Machine-learning estimates, not calculations

* Pb (111) coating on MoC (10−11) (tungsten carbide structure): ML-predicted r2SCAN+rVV10 (remark: this method has passed no lab check, and failed one on pairs that react) work of separation 1.8 J m⁻²